Machine-learning estimates, not calculations

crystal & theory & remark & result \\
\hline
film of tetragonal Cr₅B₃ (112) on MAX-phase Ti₂GaN (0001) & ML-r²SCAN+rVV10 & - & interface separation energy 5.4 J/m2 \\
Ir (111) on TiO2-terminated BaTiO₃ (001) & ML-r²SCAN+rVV10 & this method failed a lab check: a work of adhesion's change between two substrates & work of interfacial separation per unit area 1.71 J/m2 \\
film of cubic HfN (100) on tetragonal PdS (101) & ML-r²SCAN+rVV10 & this method failed a lab check: work of separation & interface separation energy 2.15 J/m2 \\
film of C15 MgCu₂ (100) on orthorhombic InOF (011) & ML-r²SCAN+rVV10 & this method failed a lab check: work of separation & interface separation energy 2.07 J/m2 \\
Ca (111) on tetragonal zirconia-structured HfO₂ (001) & ML-r²SCAN+rVV10 & this method failed a lab check: a work of adhesion's change between two substrates & work of interfacial separation per unit area 1.5 J/m2 \\
film of CrB-type NiB (111) on tetragonal BaS₃ (100) & ML-r²SCAN+rVV10 & this method failed a lab check: work of separation & interface separation energy 1.06 J/m2 \\
Tl (0001) on MoO₃ (100) & ML-r²SCAN+rVV10 & this method failed a lab check: a work of adhesion's change between two substrates & work of interfacial separation per unit area 0.79 J/m2 \\
film of α-V₂C (111) on fcc Pb (100) & ML-r²SCAN+rVV10 & - & interface separation energy 2.34 J/m2 \\
R-3 ZnSnF6(01-12) on Cmmm CdUO4(010) & ML-r²SCAN+rVV10 & - & interface separation energy 0.44 J/m2 \\
film of 1T-PdTe₂ (0001) on hexagonal LaZn₅ (0001) & ML-r²SCAN+rVV10 & - & interface separation energy 1.6 J/m2 \\
Pm-3m Cu3Au(111) on C2/m ZnV2O6(001) & ML-r²SCAN+rVV10 & this method failed a lab check: work of separation & interface separation energy 0.9 J/m2 \\
film of cubic TiIr₃ (100) on cubic ZrC (100) & ML-r²SCAN+rVV10 & - & interface separation energy 3.27 J/m2 \\
film of cubic LaZn (100) on cubic ZnFe₂O₄ (100) & ML-r²SCAN+rVV10 & this method failed a lab check: work of separation & interface separation energy 3.78 J/m2 \\
film of trigonal Ti₃O (0001) on cubic LaB₆ (111) & ML-r²SCAN+rVV10 & - & interface separation energy 4.04 J/m2 \\
Fd-3m SrPd2(110) on Fd-3m Si(100) & ML-r²SCAN+rVV10 & this method failed a lab check: work of separation & interface separation energy 3.07 J/m2 \\
film of cubic KCl (100) on rhombohedral Bi₂Te₃ (0001) & ML-r²SCAN+rVV10 & - & interface separation energy 0.19 J/m2 \\
film of fcc Cu (100) on monoclinic MoO₂ (010) & ML-r²SCAN+rVV10 & - & interface separation energy 1.37 J/m2 \\
film of B2 VTc (110) on orthorhombic ThS₂ (100) & ML-r²SCAN+rVV10 & this method failed a lab check: work of separation & interface separation energy 2.2 J/m2 \\
film of fcc Pt (111) on tetragonal HgCdTe₂ (001) [zincblende (100)] & ML-r²SCAN+rVV10 & this method failed a lab check: work of separation & interface separation energy 1.23 J/m2 \\
film of enargite-type Cu₃PSe₄ (110) on hexagonal K₃Bi (0001) & ML-r²SCAN+rVV10 & - & interface separation energy 0.84 J/m2 \\
P63/mmc Ti2GaN(0001) on P63/m PrBr3(10-10) & ML-r²SCAN+rVV10 & this method failed a lab check: work of separation & interface separation energy 1.09 J/m2 \\
Pm-3n Nb3Au(111) on Fm-3m ZrO2(111) & ML-r²SCAN+rVV10 & this method failed a lab check: work of separation & interface separation energy 2.03 J/m2 \\
film of tetragonal Pt₃Ge (112) on rhombohedral LaAlO₃ (10-14) & ML-r²SCAN+rVV10 & this method failed a lab check: work of separation & interface separation energy 1.52 J/m2 \\
Ag (111) on Mg-terminated MgB₂ (0001) & ML-r²SCAN+rVV10 & this method has passed no lab check, and failed one on pairs that react & work of interfacial separation per unit area 2.3 J/m2 \\
film of hexagonal Nb₂GaC (10-10) on orthorhombic Si₂N₂O (100) & ML-r²SCAN+rVV10 & this method failed a lab check: work of separation & interface separation energy 2.01 J/m2 \\
film of WC-type MoP (0001) on trigonal SnSe₂ (0001) & ML-r²SCAN+rVV10 & this method failed a lab check: work of separation & interface separation energy 3.52 J/m2 \\
film of cubic Fe (110) on cubic CoSi₂ (111) & ML-r²SCAN+rVV10 & - & interface separation energy 4.14 J/m2 \\
film of tetragonal BaTe₂ (100) on rhombohedral Ba₂PCl (10-14) & ML-r²SCAN+rVV10 & - & interface separation energy 0.71 J/m2 \\
film of tetragonal NbTe₄ (100) on monoclinic Nb₆C₅ (11-1) & ML-r²SCAN+rVV10 & - & interface separation energy 2 J/m2 \\
film of orthorhombic Ni₃B (010) on tetragonal AgTcO₄ (101) & ML-r²SCAN+rVV10 & this method failed a lab check: work of separation & interface separation energy 2.22 J/m2 \\
Pnma SrGd2O4(001) on P-3m1 Ba3MgNb2O9(11-20) & ML-r²SCAN+rVV10 & - & interface separation energy 1.96 J/m2 \\
film of scheelite-type SrZnF₄ (101) on trigonal MgAl₂C₂ (10-11) & ML-r²SCAN+rVV10 & - & interface separation energy 1.72 J/m2 \\